Machine-learning estimates, not calculations

ML-estimated HSE06 gives a nearest-neighbor pair of a V_N vacancy and Y in place of one Ga atom in wurtzite GaN an energy gain upon Y_Ga(0) + v_N(+2) → Y_Ga–v_N(+2) of 0.56 eV. ML-predicted HSE06 predicts that a single F atom replacing O immediately neighbouring interstitial Li in quartz (SiO2) (P3221) has a neutral complex dissociation energy of 4.28 eV. surrogate HSE06 predicts that a nearest-neighbor pair of a Cu interstitial and an O_C substitution in C (Fd-3m) has a charge-neutral pair binding energy of 3.38 eV. ML-predicted HSE06 predicts that the As_Te-Be_Cd complex in zinc-blende CdTe (remark: shallow levels aren't counted) has a thermodynamic charge transition level (+1/-1) from the valence band of 0.28 eV. ML-estimated HSE06 gives the Li_Sn substitutional defect paired with substitutional Mg on the Sn site at nearest-neighbour distance in litharge-type SnO a stabilization energy of the pair in Li_Sn(-1) + Mg_Sn(0) → Li_Sn–Mg_Sn(-1) of 0.16 eV. ML-HSE06 gives In migration by the interstitial mechanism in SiC (P63mc) (4H, charge +3) a migration barrier of 2.23 eV. surrogate HSE06 gives Be on Hf's site next to interstitial Be in m-HfO2 (remark: shallow levels aren't counted) a +2/0 ionization level above the VBM of 0.78 eV. ML-predicted HSE06 predicts that substitutional S on the O site next to C at an interstitial site in sapphire (Al2O3) (remark: shallow levels aren't counted) has a ε(+4/+2) − E_V of 2.3 eV. ML-HSE06 predicts that one Fe atom in an interstitial position as a nearest neighbour of one Te atom in place of a host Si atom in silicon has a charge-neutral pair binding energy of 0.43 eV. estimated HSE06 predicts that a single Zn atom replacing Ga directly beside an interstitial Ni atom in monoclinic Ga2O3 (remark: shallow levels aren't counted) has a +2/+1 level, VBM-referenced of 0.22 eV. estimated HSE06 gives the nearest-neighbour pair of substitutional C on the Ca site and the Zr_Ca substitutional defect in alpha-CaF2 (remark: shallow levels aren't counted) a location of ε(-1/-2) above the valence band edge of 7.35 eV. surrogate HSE06 gives a nearest-neighbor pair of a Cu interstitial and P at an O site in cubic Y2O3 (Ia-3) (remark: shallow levels aren't counted) a +7/+6 ionization level above the VBM of 0.69 eV. surrogate HSE06 gives Te on Ge's site next to interstitial K in germanium an equilibrium binding energy at mid-gap of -0.5 eV. ML-estimated HSE06 predicts that substitutional Ca on the Zr sublattice next to an O interstitial in monoclinic ZrO2 has a binding energy (attraction positive) for Ca_Zr(-2) + O_i(0) → Ca_Zr–O_i(-2) of 0.5 eV. estimated HSE06 predicts that F on the As site paired with Se replacing an As atom in zinc-blende GaAs has a binding energy with pair and constituents neutral of 0.48 eV. ML-predicted HSE06 predicts that Mg occupying one W site next to the Mn interstitial in tungstenite (WS2) (P63/mmc) has a binding energy with the Fermi level at mid-gap of 2.74 eV. estimated HSE06 predicts that Zn on Al's site next to interstitial N in w-AlN (remark: shallow levels aren't counted) has a ε(0/-1) measured down from the conduction band edge of 2.62 eV. surrogate HSE06 predicts that Nb in place of one La atom beside a F_O substitution in rhombohedral LaAlO3 (R-3c) has a binding energy (positive if they attract) (Fermi level at the conduction band's bottom) of 0.34 eV. estimated HSE06 gives the B_Si-Pt_Si complex in zinc-blende SiGe (F-43m) (an ordered alloy) a binding energy of the pair in charge state -1 of 0.1 eV. ML-predicted HSE06 predicts that the nearest-neighbour pair of interstitial N and Sr on the Be sublattice in wurtzite BeO (P63mc) (remark: shallow levels aren't counted) has a transition level above valence band (+3/+2) of 0.14 eV. ML-estimated HSE06 gives a complex of Nb substituting for Zn and a Zn vacancy in wurtzite ZnO a binding energy with the Fermi level at mid-gap of 3.26 eV. ML-HSE06 gives Br_N with a neighbouring V_N carrying total charge +1 in β-Si3N4 an activation energy for migration of 5.05 eV. ML-predicted HSE06 predicts that one Ca atom in place of a host In atom paired with a vacant In site at nearest-neighbour distance in bixbyite In2O3 (Ia-3) has an energy gain upon Ca_In(-1) + v_In(+1) → Ca_In–v_In(0) of 1.2 eV. ML-estimated HSE06 gives a complex of a molybdenum atom occupying a tin site and substitutional tantalum on the tin sublattice in rutile SnO2 a binding energy (positive if they attract) (Fermi level at mid-gap) of -0.54 eV.